Neural-network predictions for known or invented materials (not first-principles results):

We ran ML-r2SCAN on neutral v_Y in intermetallic Y5Pd2Ga4 [Pbam] (Y-rich growth conditions) and found that its defect formation enthalpy ΔHf is 2.29 eV.
When neutral v_Mg in MgIr4O6 (magnesium iridium oxide) [P4/mmm] (Mg-rich growth conditions) is calculated with ML-r2SCAN, the defect formation enthalpy ΔHf is 3.74 eV.
When neutral v_Br in P14H20Br3ICo2 [C2/c] (Br-rich growth conditions) is calculated with ML-r2SCAN+rVV10, the defect formation enthalpy ΔHf is 2.26 eV.
We ran ML-r2SCAN on neutral v_O in CeZr3O8 (cerium zirconium oxide) [Cmc2_1] (O-rich growth conditions) and found that its defect formation enthalpy ΔHf is 3.99 eV.